RuInPdRe (space group P4mm) was studied in ML-DFT-r2SCAN, where its elastic constant (C66) equals 78.9 GPa.
triclinic MnSe3 (space group #2) was studied in ML-r2SCAN+rVV10, where its elastic constant (C66) equals 18.4 GPa.
Within ML-r2SCAN+rVV10, Ba2SnTe4 (space group P21/c) is found to have an elastic constant (C66) of 11.1 GPa.
Within ML-DFT-r2SCAN, La2NiSr (space group Cmcm) is found to have an elastic constant (C66) of 10.7 GPa.
Within ML-DFT-r2SCAN, tetragonal Sn32Ge7BiAs35P5 (space group #139) is found to have an elastic constant (C66) of 48.5 GPa.
Sc4PtGa3 (space group P4/mmm) was studied in ML-DFT-r2SCAN, where its elastic constant (C66) equals 70.7 GPa.
Within ML-r2SCAN+rVV10, monoclinic BiTa2S6 (space group #12) is found to have an elastic constant (C66) of 18.2 GPa.
orthorhombic Y3Ag2Al (space group #25) was studied in ML-DFT-r2SCAN, where its elastic constant (C66) equals 44.5 GPa.